These calculated values have been blurred a little, so none is exact

compound & system & functional & energy of the 0/-2 transition above the valence band top [eV] \\
\hline
monoclinic HfO2 & Al on Hf's site next to Al on Hf's site & approximate HSE06 & 1.68 \\